Properties predicted by machine learning for known or invented materials (not simulated directly)

Calculations on a Pt2Si (101)/SrAgP (10-12) stack, lattice match 2 with ML-r2SCAN+rVV10 (remark: this method failed a lab check) yield a work of separation of 1.90 J m-2.
Calculations on an AlInP2 (100) [zincblende (110)]/LiI (110) stack with ML-r2SCAN+rVV10 (remark: this method failed a lab check) yield a work of separation of 0.73 J m-2.
With ML-r2SCAN+rVV10, we obtain for a SrMg2As2 (0001)/hexagonal MoTe2 (0001) stack (remark: this method failed a lab check) a work of separation of 0.42 J m-2.
With ML-r2SCAN+rVV10, we obtain for a RaF2 (111)/Li2Se (110) stack (remark: this method failed a lab check) a work of separation of 0.72 J m-2.
Calculations on a Mn2Au (001)/trigonal La2O3 (0001) stack with ML-r2SCAN+rVV10 (remark: this method failed a lab check) yield a work of separation of 1.27 J m-2.
Calculations on a Ca2SiO4 (100)/GeSb2Te4 (0001) stack, lattice match 2 with ML-r2SCAN+rVV10 (remark: this method failed a lab check) yield a work of separation of 0.31 J m-2.
With ML-r2SCAN+rVV10, we obtain for a VIr3 (100)/InGaAs2 (100) [zincblende (110)] stack (remark: this method failed a lab check) a work of separation of 3.24 J m-2.
Calculations on a tetragonal MoO2 (101)/Zn2SnO4 (001) [spinel (100)] stack with ML-r2SCAN+rVV10 (remark: this method failed a lab check) yield a work of separation of 1.98 J m-2.
Calculations on P63/mmc Cd(0001) on P-421m BaS3(001), fit 3 with ML-r2SCAN+rVV10 (remark: this method failed a lab check) yield a work of separation of 0.55 J m-2.
With ML-r2SCAN+rVV10, we obtain for a CaMg2Sb2 (0001)/InVO4 (010) stack (remark: this method failed a lab check) a work of separation of 1.34 J m-2.
With ML-r2SCAN+rVV10, we obtain for C2/m As2Te3(100) on P-4m2 AlGaAs2(001) [zincblende (100)], fit 3 (remark: this method failed a lab check) a work of separation of 0.37 J m-2.
Calculations on Immm V3B4(001) on P213 RuGe(100) with ML-r2SCAN+rVV10 (remark: this method failed a lab check) yield a work of separation of 4.50 J m-2.
Calculations on a Sb (0001)/CdZnTe2 (100) [zincblende (110)] stack with ML-r2SCAN+rVV10 (remark: this method failed a lab check) yield a work of separation of 0.24 J m-2.
Calculations on a HfRu (110)/TiO2 (110) [P42/mnm] stack with ML-r2SCAN+rVV10 (remark: this method failed a lab check) yield a work of separation of 2.37 J m-2.
Calculations on Pnma Ni2Si(100) on Fm-3m TbTe(100) with ML-r2SCAN+rVV10 (remark: this method failed a lab check) yield a work of separation of 2.28 J m-2.
With ML-r2SCAN+rVV10, we obtain for an Al (111)/AlInN2 (100) [wurtzite (11-20)] stack (remark: this method failed a lab check) a work of separation of 2.24 J m-2.
With ML-r2SCAN+rVV10, we obtain for Imma Zn2SnO4(001) [spinel (100)] on P4mm BaTiO3(100) (remark: this method failed a lab check) a work of separation of 2.01 J m-2.
Calculations on a TiAl3 (112)/NiGe (101) stack with ML-r2SCAN+rVV10 (remark: this method failed a lab check) yield a work of separation of 3.10 J m-2.
With ML-r2SCAN+rVV10, we obtain for a SiO2 (101) [P43212]/ZrSiO4 (110) stack (remark: this method failed a lab check) a work of separation of 2.07 J m-2.
With ML-r2SCAN+rVV10, we obtain for a cubic CdS (110)/NbAs2 (10-1) stack, lattice match 2 (remark: this method failed a lab check) a work of separation of 0.58 J m-2.
Calculations on an Y2C (0001)/Pm (0001) stack with ML-r2SCAN+rVV10 (remark: this method failed a lab check) yield a work of separation of 1.96 J m-2.
Calculations on a Ta2C (0001)/LaGaO3 (001) stack, lattice match 2 with ML-r2SCAN+rVV10 (remark: this method failed a lab check) yield a work of separation of 2.83 J m-2.
Calculations on a NaCl (100)/CuGaS2 (110) stack with ML-r2SCAN+rVV10 (remark: this method failed a lab check) yield a work of separation of 0.27 J m-2.
With ML-r2SCAN+rVV10, we obtain for Fm-3m LiI(110) on P63/mmc TiSe2(0001) (remark: this method failed a lab check) a work of separation of 0.21 J m-2.
Calculations on I4/mmm In(101) on P31c Si3N4(10-10) with ML-r2SCAN+rVV10 (remark: this method failed a lab check) yield a work of separation of 1.65 J m-2.
With ML-r2SCAN+rVV10, we obtain for a PrSF (001)/YSi (111) stack (remark: this method failed a lab check) a work of separation of 1.20 J m-2.
Calculations on Fm-3m Fe3Si(111) on P-3m1 Tm2O2S(0001) with ML-r2SCAN+rVV10 (remark: this method failed a lab check) yield a work of separation of 1.74 J m-2.
Calculations on a MnF2 (100)/W2B (001) stack with ML-r2SCAN+rVV10 (remark: this method failed a lab check) yield a work of separation of 1.99 J m-2.
With ML-r2SCAN+rVV10, we obtain for an AgScSe2 (10-10)/V6C5 (0001) stack (remark: this method failed a lab check) a work of separation of 2.12 J m-2.
Calculations on Fm-3m Co2MnSi(111) on Fm-3m ZrC(100) with ML-r2SCAN+rVV10 (remark: this method failed a lab check) yield a work of separation of 3.76 J m-2.
With ML-r2SCAN+rVV10, we obtain for a PdSi (101)/Y6WO12 (11-20) stack (remark: this method failed a lab check) a work of separation of 1.10 J m-2.
Calculations on I-42d CuBSe2(101) on Pmn21 Te2SO7(010) with ML-r2SCAN+rVV10 (remark: this method failed a lab check) yield a work of separation of 0.25 J m-2.